Estimates, from a fitted model

Columns: ML-estimated heat of formation [eV/atom]; ML-estimated atomic volume [Å³/atom]
O4UZn is -2.8 12.89
Ir3Th7 is -0.71 27.6
K2PuNaI6 is -1.5 43.0
NpPS is -1.5 19.56
PuBr2 is -2.0 30.8
Nb4O17Th3 is -3.4 13.25
SrPuO3 is -3.4 15.48
Mo3Se10Th2 is -1.1 22.9
Cs2Th is 0.11 69.4
I3Po is -0.25 41.9
UW2 (I41/amd, tetragonal) is 0.06 18.82
LiO3U is -3.2 12.62
SrTmPaSO8 is -3.2 13.56
Mn3O10Po2 is -1.5 11.65